ML-r²SCAN predicts that BaSrYTiO2 (No. 8) has a reflectance at 633 nm of 41.6 %. ML-r2SCAN+rVV10 predicts that SrMgAsBr (No. 166) has an in-plane (ab) hole effective mass of 0.90 m_e. ML-r2SCAN+rVV10 predicts that Rb2CeS3 (C2/m) has a m*_DOS (electrons) of 35 m_e. ML-r²SCAN gives BaCu6Sn4 intermetallic (No. 187) a hyperbolic spectral bandwidth Δ(ħω) of 0.000 eV. ML-r2SCAN+rVV10 gives C9H8N2Te5 (No. 2) a cohesive energy per atom of 4.56 eV/atom. ML-r²SCAN predicts that Sr8Sn2In intermetallic (No. 12) has an interband ε_2 at 3 eV of 7.67. ML-r²SCAN gives the (511) facet of strontium aluminum tantalum oxide Sr4AlTaO8 (No. 65) (from the bulk band edges) an electron affinity (EA) of 0.51 eV. ML-r²SCAN gives YPd2Zn9 (I41/amd) a smallest principal Drude plasma energy ħω_p of 3.37 eV. ML-r²SCAN predicts that the hafnium chromium carbide Hf3CrC4 (No. 71) has a phonon free energy at 100 K of 68.0 meV/atom. ML-r2SCAN shifted to the HSE06 gap gives Ag2Sn3PoSe6 (No. 154) a RI at 589 nm (along c) of 4.55. ML-r²SCAN gives Ba2Os2In3 (C2/m) an absorption cross section per unit volume of a small sphere in water from 700 to 1350 nm of 6.06 μm²/μm³. ML-r²SCAN gives Ba2CaYHf2Zn2Pd29 (No. 164) an imaginary part of the relative permittivity at 633 nm of 20.4.